Calculated results with some random noise added

A Sc$_\text{Hf}$-Si$_\text{Hf}$ pair in polar orthorhombic HfO$_2$ in #29 was studied in approximate HSE06, where its pairing energy (Sc$_\text{Hf}$[-] + Si$_\text{Hf}$[-] → (Sc$_\text{Hf}$-Si$_\text{Hf}$)[2-], isolated defects minus complex) equals 0.24 eV.